Estimates, from a fitted model

# ML-estimated formation enthalpy [eV atom⁻¹]; ML-estimated shear modulus [GPa]; ML-estimated coefficient of thermal conductivity [W m⁻¹ K⁻¹]; ML-estimated Debye characteristic temperature [K]; ML-estimated bulk modulus [GPa]
KCa$_3$BTe$_5$ is -1.2 13 0.94 170 25
Se$_4$Si$_{11}$ is -0.22 27 9.7 330 40
CsSrGdN$_2$ is -0.9 25 2.05 220 49
Pbcn Ca2Ga2Sn2O9 is -2.5 58 4.67 470 130
Y2Te3 is -1.6 22 1.69 210 39
Bi$_{2.9}$Ge$_{0.1}$Fe$_5$O$_{12}$ is -1.5 42 3.18 360 90
triclinic Na$_2$Si$_4$O$_9$ (P-1, triclinic) is -3.0 39 3.32 560 66
EuBr3 is -2.0 11 1.14 150 24
Sb8S9 is -0.28 16 1.36 210 27
LiClO$_3$ is -0.78 16 1.71 350 27
FeI$_3$ is -0.30 7.8 1.11 120 13
cubic C$_7$Co$_3$ (Im-3m, cubic) is 0.34 130 32.4 780 260
Nb2Cu2O7 is -2.1 44 2.74 400 90
Nb$_3$Co is -0.09 80 22.7 400 210
Cs$_6$Se$_4$O$_9$ is -1.6 10 0.85 170 22
Na$_5$Al$_3$F$_{13.58}$As$_{0.42}$ is -3.4 26 2.27 440 51
Ba3Si2N6O22 is -1.3 19 1.78 330 43
Sn$_2$PI$_7$ is -0.32 6.9 0.461 110 14
Co$_2$O$_3$ is -1.3 110 17.2 620 240
Ba$_3$C$_2$Co$_6$O$_{16}$ is -1.9 39 2.67 350 90
HIO4 is -0.31 14 2.75 240 21
NiGe4 is -0.11 49 30.1 340 100
Y$_5$Te$_3$ is -1.2 32 2.83 220 60
CsZnCl$_3$ is -1.9 6.9 0.61 150 14
AsSb$_2$ is -0.03 25 9.9 220 43
Rb$_2$Ti$_2$Mn$_2$F$_{11}$ is -3.3 27 1.72 340 55
EuBr$_2$ is -2.4 12 1.02 160 29
Fe(BiS$_2$)$_2$ is -0.42 20 1.09 210 40
CeP$_2$ is -1.2 49 2.96 340 79
YbNa3Ho2F12 is -3.9 35 2.53 360 71
Rh$_4$Si$_5$ is -0.68 90 19.4 460 190
tetragonal NiC (I4$_1$/a, tetragonal) is 0.19 90 30.1 550 230